# Approximate values from a learned model for materials that may not exist (not simulated directly)

We ran ML-DFT-HSE06 on K3Na2Au3Hf4O12 (C2/m) and found that its predicted band gap is 3.5 eV. We ran ML-r2SCAN+rVV10 with HSE06 band edges on interstitial Ge in Ga4Ge2TeS7 (Ama2) (in the growth that favours it most) (remark: further charges may be stable) and found that its formation energy with Fermi level in mid gap is 1.5 eV.